an ML model of a dielectric-dependent hybrid+SOC predicts that the KNbO3/Sr0.5Ba0.5TiO3 heterojunction on a (001) GdScO3 substrate (remark: this method failed a lab check) has a valence band offset of the first layer with respect to the second layer of -0.21 eV.

an ML model of a dielectric-dependent hybrid+SOC predicts that the Pb0.5Ca0.5TiO3/Sr0.5Pb0.5Sn0.75Ge0.25O3 heterojunction on a (001) SrTiO3 substrate (remark: this method failed a lab check) has a valence band offset of the first layer with respect to the second layer of 0.73 eV.

an ML model of a dielectric-dependent hybrid+SOC gives the KTaO3/PbGe0.25Ti0.75O3 heterojunction on a (001) BaTiO3 substrate (remark: this method failed a lab check) a valence band offset of the first layer with respect to the second layer of -1.12 eV.

an ML model of a dielectric-dependent hybrid+SOC gives KTaO3/SrSnO3 on BaHf0.75Sn0.25O3(001) (remark: this method failed a lab check) a valence band offset of the first layer with respect to the second layer of 0.58 eV.

an ML model of a dielectric-dependent hybrid+SOC gives the BaTi0.25Zr0.75O3/Pb0.5Sr0.5SnO3 heterojunction on a (001) SrTiO3 substrate (remark: this method failed a lab check) a valence band offset of the first layer with respect to the second layer of -0.75 eV.

an ML model of a dielectric-dependent hybrid+SOC predicts that the BaTiO3/SrSn0.75Hf0.25O3 heterojunction on a (001) SrTiO3 substrate (remark: this method failed a lab check) has a valence band offset of the first layer with respect to the second layer of 1.07 eV.

an ML model of a dielectric-dependent hybrid+SOC predicts that KNbO3/K0.5Ag0.5SbO3 on Ba0.5Pb0.5Sn0.5Ti0.5O3(001) (remark: this method failed a lab check) has a valence band offset of the first layer with respect to the second layer of -0.28 eV.

an ML model of a dielectric-dependent hybrid+SOC predicts that the β-Ga0.75Al1.25O3/β-Ga1.25Al0.75O3 heterojunction on a (−201) β-Al0.25Ga1.75O3 substrate (remark: this method failed a lab check) has a valence band offset of the first layer with respect to the second layer of -0.16 eV.

an ML model of a dielectric-dependent hybrid+SOC gives the KSb0.75Ta0.25O3/KSb0.25Ta0.75O3 heterojunction on a (001) BaSnO3 substrate (remark: this method failed a lab check) a valence band offset of the first layer with respect to the second layer of 0.00 eV.

an ML model of a dielectric-dependent hybrid+SOC predicts that the β-Al1.25In0.5Ga0.25O3/β-Ga1.75In0.25O3 heterojunction on a (010) β-Sc2O3 substrate (remark: this method failed a lab check) has a valence band offset of the first layer with respect to the second layer of -0.11 eV.

an ML model of a dielectric-dependent hybrid+SOC gives the BiScO3/NaTaO3 heterojunction on a (001) SrTiO3 substrate (remark: this method failed a lab check) a valence band offset of the first layer with respect to the second layer of 1.16 eV.

an ML model of a dielectric-dependent hybrid+SOC predicts that the Sr0.5Ba0.5HfO3/SrTiO3 heterojunction on a (001) NaNbO3 substrate (remark: this method failed a lab check) has a valence band offset of the first layer with respect to the second layer of -0.55 eV.

an ML model of a dielectric-dependent hybrid+SOC predicts that the Pb0.5Sr0.5SnO3/SrSnO3 heterojunction on a (001) Ba0.5Sr0.5HfO3 substrate (remark: this method failed a lab check) has a valence band offset of the first layer with respect to the second layer of 0.96 eV.

an ML model of a dielectric-dependent hybrid+SOC gives LaAl0.75Sc0.25O3/CaHfO3 on KTa0.75Sb0.25O3(001) (remark: this method failed a lab check) a valence band offset of the first layer with respect to the second layer of 0.49 eV.

an ML model of a dielectric-dependent hybrid+SOC gives the β-Ga1.75In0.25O3/β-Ga0.75Al1.25O3 heterojunction on a (−201) β-Al0.75Ga1.25O3 substrate (remark: this method failed a lab check) a valence band offset of the first layer with respect to the second layer of 0.50 eV.

an ML model of a dielectric-dependent hybrid+SOC gives the BaZrO3/Pb0.5Sr0.5HfO3 heterojunction on a (001) PbZr0.75Sn0.25O3 substrate (remark: this method failed a lab check) a valence band offset of the first layer with respect to the second layer of -1.10 eV.

an ML model of a dielectric-dependent hybrid+SOC predicts that PbZr0.5Hf0.5O3/La0.5Bi0.5In0.5Y0.5O3 on LaScO3(001) (remark: this method failed a lab check) has a valence band offset of the first layer with respect to the second layer of 0.05 eV.

an ML model of a dielectric-dependent hybrid+SOC gives the Ca0.5Sr0.5SnO3/KTaO3 heterojunction on a (001) CaZr0.75Ti0.25O3 substrate (remark: this method failed a lab check) a valence band offset of the first layer with respect to the second layer of -0.54 eV.

an ML model of a dielectric-dependent hybrid+SOC gives the LaLu0.5Al0.5O3/BaSn0.25Zr0.75O3 heterojunction on a (001) SrTiO3 substrate (remark: this method failed a lab check) a valence band offset of the first layer with respect to the second layer of 0.74 eV.

an ML model of a dielectric-dependent hybrid+SOC gives the K0.5Na0.5Ta0.75Nb0.25O3/PbTiO3 heterojunction on a (001) K0.5Ag0.5TaO3 substrate (remark: this method failed a lab check) a valence band offset of the first layer with respect to the second layer of -1.18 eV.

an ML model of a dielectric-dependent hybrid+SOC gives the β-Al0.5In0.25Ga1.25O3/β-AlGa0.75In0.25O3 heterojunction on a (010) β-AlIn0.5Ga0.5O3 substrate (remark: this method failed a lab check) a valence band offset of the first layer with respect to the second layer of 0.18 eV.

an ML model of a dielectric-dependent hybrid+SOC gives the β-Al1.5In0.25Ga0.25O3/β-In0.25Al0.75GaO3 heterojunction on a (−201) β-Al1.25In0.25Ga0.5O3 substrate (remark: this method failed a lab check) a valence band offset of the first layer with respect to the second layer of -0.25 eV.

an ML model of a dielectric-dependent hybrid+SOC predicts that the YLuO3/SrZrO3 heterojunction on a (001) Ba0.5Pb0.5SnO3 substrate (remark: this method failed a lab check) has a valence band offset of the first layer with respect to the second layer of 0.89 eV.

an ML model of a dielectric-dependent hybrid+SOC predicts that Ba0.5Pb0.5SnO3/KTa0.75Nb0.25O3 on KTa0.75Nb0.25O3(001) (remark: this method failed a lab check) has a valence band offset of the first layer with respect to the second layer of 0.26 eV.

an ML model of a dielectric-dependent hybrid+SOC predicts that the β-Al0.5In0.25Ga1.25O3/β-AlGaO3 heterojunction on a (−201) β-Ga2O3 substrate (remark: this method failed a lab check) has a valence band offset of the first layer with respect to the second layer of 0.33 eV.

an ML model of a dielectric-dependent hybrid+SOC predicts that the β-AlGa0.75In0.25O3/β-Al0.5In0.25Ga1.25O3 heterojunction on a (−201) β-Al0.75Ga1.25O3 substrate (remark: this method failed a lab check) has a valence band offset of the first layer with respect to the second layer of -0.20 eV.

an ML model of a dielectric-dependent hybrid+SOC gives KNbO3/Ba0.5Ca0.5GeO3 on SrTiO3(001) (remark: this method failed a lab check) a valence band offset of the first layer with respect to the second layer of -0.21 eV.

an ML model of a dielectric-dependent hybrid+SOC gives PbZrO3/LaScO3 on SrZrO3(001) (remark: this method failed a lab check) a valence band offset of the first layer with respect to the second layer of 0.81 eV.

an ML model of a dielectric-dependent hybrid+SOC gives the BaTi0.75Hf0.25O3/CaSnO3 heterojunction on a (001) SrTiO3 substrate (remark: this method failed a lab check) a valence band offset of the first layer with respect to the second layer of 0.86 eV.

an ML model of a dielectric-dependent hybrid+SOC gives the β-In0.5Al0.5GaO3/β-AlGaO3 heterojunction on a (−201) β-Al0.25In0.25Ga1.5O3 substrate (remark: this method failed a lab check) a valence band offset of the first layer with respect to the second layer of 0.50 eV.

an ML model of a dielectric-dependent hybrid+SOC gives the NaTaO3/SrGe0.25Ti0.75O3 heterojunction on a (001) NaTa0.25Nb0.75O3 substrate (remark: this method failed a lab check) a valence band offset of the first layer with respect to the second layer of -0.58 eV.

an ML model of a dielectric-dependent hybrid+SOC gives the KNb0.5Ta0.5O3/LaSc0.5Ga0.5O3 heterojunction on a (001) SrTiO3 substrate (remark: this method failed a lab check) a valence band offset of the first layer with respect to the second layer of -0.06 eV.